Estimated by a model fitted to DFT

## P-6m2 MoP(10-11) on Cmce Ga(001)
ML-estimated r²SCAN+rVV10 results
work of separation: 2.47 J/m²

## Pnma BaH2(001) on P63mc BeO(10-10)
ML-estimated r²SCAN+rVV10 results
work of separation: 0.68 J/m²

## film of CrN(100) on PbTe(100)
ML-estimated r²SCAN+rVV10 results
work of separation: 0.68 J/m²

## film of NdPt2(111) on ZrIr3(100)
ML-estimated r²SCAN+rVV10 results
work of separation: 4.52 J/m²

## film of Hf2Ge(112) on BaTe3(101)
ML-estimated r²SCAN+rVV10 results
remark: this method failed a lab check: work of separation
work of separation: 2.17 J/m²

## film of ZnIn2Se4(100) on MgSiAs2(001)
ML-estimated r²SCAN+rVV10 results
work of separation: 1.03 J/m²

## F-43m BeTe(100) on P4/nmm CaHCl(001)
ML-estimated r²SCAN+rVV10 results
work of separation: 0.38 J/m²

## Pm-3m CsPbCl3(100) on Fm-3m BaO(100)
ML-estimated r²SCAN+rVV10 results
work of separation: 0.66 J/m²

## I-42d ZnCN2(110) on C2/m In2Ge2O7(010)
ML-estimated r²SCAN+rVV10 results
work of separation: 1 J/m²

## Fmmm Cs2P3(001) on P2/c MgWO4(010)
ML-estimated r²SCAN+rVV10 results
work of separation: 0.25 J/m²

## R-3m NaErS2(10-14) on P42/nmc HfO2(001)
ML-estimated r²SCAN+rVV10 results
work of separation: 0.76 J/m²

## Hf(0001) on CdF2(110) (fluorite structure)
ML-estimated r²SCAN+rVV10 results
remark: this method failed a lab check: a work of adhesion's change between two substrates
work of separation: 3.13 J/m²

## film of Si(111) on Ag3AsS3(11-20)
ML-estimated r²SCAN+rVV10 results
work of separation: 1.84 J/m²

## P4mm BaTiO3(110) on Fm-3m HfO2(110)
ML-estimated r²SCAN+rVV10 results
work of separation: 1.25 J/m²

## film of Ag(111) on PtTe(0001)
ML-estimated r²SCAN+rVV10 results
work of separation: 1.15 J/m²

## film of YP(100) on HgPo(100)
ML-estimated r²SCAN+rVV10 results
work of separation: 0.89 J/m²

## film of WC(11-20) on Ba2ZnN2(001)
ML-estimated r²SCAN+rVV10 results
remark: this method failed a lab check: work of separation
work of separation: 1.81 J/m²

## film of TiSi2(001) [Fddd] on NbIr(100)
ML-estimated r²SCAN+rVV10 results
work of separation: 4.8 J/m²

## Pm-3m PdCu3(110) on 4H SiC(11-20)
ML-estimated r²SCAN+rVV10 results
remark: this method failed a lab check: work of separation
work of separation: 2.81 J/m²

## film of Ta2C(01-11) on NbIr3(110)
ML-estimated r²SCAN+rVV10 results
work of separation: 5.55 J/m²

## Cmcm YSi(010) on I41/amd Mg2NF(101)
ML-estimated r²SCAN+rVV10 results
remark: this method failed a lab check: work of separation
work of separation: 1.19 J/m²

## film of ZrSi(010) on ZnAl2Se4(100)
ML-estimated r²SCAN+rVV10 results
remark: this method failed a lab check: work of separation
work of separation: 0.63 J/m²

## Fm-3m Au(111) on P4/nmm PrOI(001)
ML-estimated r²SCAN+rVV10 results
remark: this method failed a lab check: work of separation
work of separation: 0.37 J/m²

## film of TiSe(10-10) on IrSi(101)
ML-estimated r²SCAN+rVV10 results
work of separation: 1.7 J/m²